Predictions of a model fitted to DFT for known or invented materials (not first-principles results).

[ML-r²SCAN+U+rVV10 and HSE06] cubic Gd2TeRuO7 [#227]: static k value = 23
[ML-r²SCAN and r²SCAN+rVV10] cubic Sr2AuSb [#225]: static k value = 31
[ML-r²SCAN+U and HSE06] In4Fe4TeSe3O24 [P42nm]: static k value = 14
[ML-r²SCAN+U, with HSE06's ε∞] LiSePO4 [Pnma]: static k value = 8
[ML-r²SCAN and r²SCAN+rVV10] monoclinic PSe2 [#5]: static k value = 10
[ML-r2SCAN] trigonal BiPtSbO6 [#163]: static k value = 21
[ML-r²SCAN and HSE06] orthorhombic CuInO(AsO4) [#62]: static k value = 9
[ML-r2SCAN] rhombohedral Y(HCO2)3 [#160]: static k value = 7